Neither calculated nor measured, every value below is a machine-learned model's estimate of what the named method would find. Some random noise has been added.

With exchange and correlation described by ML-predicted r2SCAN, the relaxed separation work for Nb(110) bonded to rock salt-type MgO(001) with a sheet density of 2.8e14 B atoms per cm² in between (remark: not checked against measurements) is about 0.9 J/m2.
For Ag(001) on C40-type TaSi2(0001) with 3.0e14 Cl atoms per square centimetre where the two meet (remark: this method has passed no lab check, and failed one on pairs that react), the ML-predicted r2SCAN+rVV10 relaxed work of separation is 1.0 J/m2.
Method: ML-predicted r2SCAN+rVV10; property: work of separation (relaxed separated slabs minus the joined interface, per unit area, with the impurity on its preferred side); structure: the Ag(001)/C40-type TaSi2(0001) interface after the addition of an amount of S equivalent to 0.50 ML (remark: this method has passed no lab check, and failed one on pairs that react); value: 1.0 J/m².
ML-predicted r2SCAN+rVV10 predicts the work of separation after relaxation for Ru(0001) on HfO2(001) (baddeleyite structure) with an amount of Cl equivalent to 0.38 ML trapped beneath the film (remark: this method failed a lab check: a work of adhesion's change between two substrates) to be 0.5 J/m².
In the case of TiAl(101) on La2SiO5(-101) (X1 oxyorthosilicate structure) with F at a coverage of 2/3 ML between them (remark: this method failed a lab check: a work of adhesion's change between two substrates), the interfacial work of separation (both surfaces relaxed, impurity retained by the one that binds it more strongly) from ML-predicted r2SCAN+rVV10 is 0.68 J/m2.
The ML-predicted r2SCAN relaxed separation work (lower of the values for leaving the impurity on the film or on the substrate) for the Bi(0001)/B-ended ZrB2(0001) (aluminium diboride structure) junction incorporating Cl at a coverage of 1.86 ML (remark: not checked against measurements) is 0.67 J/m2.
According to ML-predicted r2SCAN+rVV10, the relaxed work of adhesion for a film of Sb(0001) on Sr-ended SrMoO3(001) (cubic perovskite structure) with P at a coverage of 0.43 ML at the interface (remark: this method has passed no lab check, and failed one on pairs that react) equals 0.7 J/m².
Within the ML-predicted r2SCAN+rVV10 approximation, the relaxed separation work for fluorite-type CaF2(111) coated with Pt3Sn(111), with H at 12.4 atoms per nm² at the boundary (remark: this method failed a lab check: a work of adhesion's change between two substrates) takes the value 0.38 J/m².
The ML-predicted r2SCAN functional places the work of adhesion (energy per area to part the interface into relaxed surfaces, leaving the impurity where the energy is lower) for Pt(001) bonded to KCl(110) (rock salt structure) with 0.28 ML of N in between (remark: not checked against measurements) at about 0.2 J/m2.
ML-predicted r2SCAN | an overlayer of Cr(110) on VSi-ended V3Si(001) (A15 structure) with a sheet density of 1.2e15 Si atoms per cm² at the buried interface (remark: not checked against measurements) | relaxed interfacial work of separation | 2.95 J/m2
For the separation energy per unit area (after relaxation, impurity kept on the side that minimizes the energy) for TiN(001)/corundum-type Al2O3(0001) with Mn at a dose of 3.1e14 cm^-2 between film and substrate (remark: not checked against measurements), the ML-predicted r2SCAN value is 1.1 J/m².
Property: relaxed work of adhesion; system: an overlayer of Rh(111) on delafossite-type PtCoO2(11-20) with 1.0e15 atoms/cm² of Mg at the buried interface (remark: not checked against measurements); ML-predicted r2SCAN value: about 2.6 J/m².
ML-predicted r2SCAN predicts the relaxed film-substrate work of separation for Os(0001) deposited over 4.6 atoms/nm² of N on C-ended tungsten carbide-type WC(0001) (remark: not checked against measurements) to be 4.4 J/m2.
